Surrogate-model predictions

## 4H-SiC [P63mc], N on C's site next to interstitial Cu
ML-HSE06 hybrid DFT results
association energy for (N_C-Cu_i)^{+2} from N_C^{+1} + Cu_i^{+1} (positive = bound): -0.45 eV

## InGaZnO4 [P2/m, #10], nearest-neighbor Si_Zn–Sn_Zn pair, ordered alloy
surrogate HSE06 hybrid DFT results
association energy for neutral defects (positive = bound): -0.16 eV

## AlN, nearest-neighbor Ca_Al–Li_i pair
ML-HSE06 hybrid DFT results
association energy for (Ca_Al-Li_i)^{+1} from Ca_Al^{0} + Li_i^{+1} (positive = bound): 0.46 eV

## HfO2 [Pca21], B on Hf's site next to a vacancy of Hf
ML-estimated HSE06 hybrid DFT results
association energy for (B_Hf-V_Hf)^{-1} from B_Hf^{-1} + V_Hf^{0} (positive = bound): 1.19 eV

## HfZrO4 [Pc], Al on Zr's site next to Br on O's site, an ordered alloy
surrogate HSE06 hybrid DFT results
association energy for (Al_Zr-Br_O)^{0} from Al_Zr^{-1} + Br_O^{+1} (positive = bound): 1.3 eV

## wurtzite GaN [P63mc], Ag on Ga's site next to interstitial Ga
ML-predicted HSE06 hybrid DFT results
association energy for (Ag_Ga-Ga_i)^{+2} from Ag_Ga^{-1} + Ga_i^{+3} (positive = bound): 3.06 eV

## beta-Si3N4 [P63/m], S on N's site next to interstitial Be
estimated HSE06 hybrid DFT results
association energy for neutral defects (positive = bound): 1.03 eV

## α-Al2O3 [R-3c, #167], nearest-neighbor Cu_i–K_i pair
ML-estimated HSE06 hybrid DFT results
association energy for (Cu_i-K_i)^{+4} from Cu_i^{+3} + K_i^{+1} (positive = bound): -0.87 eV

## ZnO, nearest-neighbor Cu_Zn–Zr_Zn pair
ML-predicted HSE06 hybrid DFT results
association energy for (Cu_Zn-Zr_Zn)^{+1} from Cu_Zn^{0} + Zr_Zn^{+2} + e⁻ (positive = bound): 0.83 eV

## alpha-quartz SiO2 [P3221], Fe on Si's site next to Se on O's site
ML-estimated HSE06 hybrid DFT results
association energy for (Fe_Si-Se_O)^{0} from Fe_Si^{0} + Se_O^{0} (positive = bound): 1.89 eV

## zinc-blende Si0.5Ge0.5, nearest-neighbor F_i–Fe_i pair, ordered alloy
ML-estimated HSE06 hybrid DFT results
association energy for (F_i-Fe_i)^{+2} from F_i^{+1} + Fe_i^{+1} (positive = bound): -0.01 eV

## CuAu-type In0.5Ga0.5As, nearest-neighbor N_As–Si_In pair, ordered alloy
surrogate HSE06 hybrid DFT results
association energy for (N_As-Si_In)^{+1} from N_As^{0} + Si_In^{+1} (positive = bound): -0.18 eV

## Si, nearest-neighbor Cu_i–O_i pair
ML-HSE06 hybrid DFT results
association energy for Fermi level at the valence band maximum (positive = bound): 0.28 eV

## baddeleyite (ZrO2), nearest-neighbor B_Zr–F_i pair
ML-estimated HSE06 hybrid DFT results
association energy for (B_Zr-F_i)^{-2} from B_Zr^{-1} + F_i^{-1} (positive = bound): 0.42 eV

## 2H-WSe2 [P6_3/mmc, #194], nearest-neighbor Ca_W–O_Se pair
estimated HSE06 hybrid DFT results
association energy for (Ca_W-O_Se)^{-2} from Ca_W^{-2} + O_Se^{0} (positive = bound): 0.91 eV

## molybdenite (MoS2) [P6_3/mmc, #194], nearest-neighbor In_Mo–K_i pair
ML-estimated HSE06 hybrid DFT results
association energy for Fermi level at the conduction band minimum (positive = bound): 0.82 eV